Machine-learning estimates, not calculations

bixbyite yttrium sesquioxide (space group Ia-3), interstitial vanadium diffusion, net charge 0; estimated HSE06; migration barrier: 1.75 eV
rutile titanium(IV) oxide (space group P42/mnm), V_O-mediated F_O diffusion, triply positive; ML-predicted r²SCAN; migration barrier: 1.02 eV
zinc blende ZnS (space group F-43m), Ti_i migration, net charge 0; ML-estimated r²SCAN; migration barrier: 1.26 eV
zinc blende gallium monophosphide (space group F-43m), N_i migration, doubly negative; ML-estimated r²SCAN; migration barrier: 1.4 eV
rhombohedral lithium metatantalate (space group R3c), Ru_i migration, doubly positive; ML-predicted r²SCAN; migration barrier: 2.31 eV
ordered crystalline indium gallium zinc oxide (space group P2/m), Bi_i migration, net charge +5; estimated r²SCAN; migration barrier: 2.11 eV
Ge (space group Fd-3m), Mn migration by the vacancy mechanism, diamond-cubic, on Ge's site, paired with a vacancy of Ge, charge +1; ML-estimated HSE06; migration barrier: 1.02 eV
HfO2 (space group Pca21), Si migration by the interstitial mechanism, polar orthorhombic, charge +2; surrogate HSE06; migration barrier: 1.79 eV
β-gallium sesquioxide (space group C2/m), V_Ga-mediated La_Ga diffusion, triply negative; ML-estimated r²SCAN; migration barrier: 2.28 eV
4H-carborundum (space group P63mc), V_Si-mediated O_Si diffusion, singly positive; ML-r²SCAN; migration barrier: 7.1 eV
BeO (space group P63mc), La migration by the interstitial mechanism, wurtzite, charge +3; estimated r²SCAN; migration barrier: 2.34 eV
bixbyite diindium trioxide (space group Ia-3), B_i migration, singly negative; ML-HSE06; migration barrier: 2.01 eV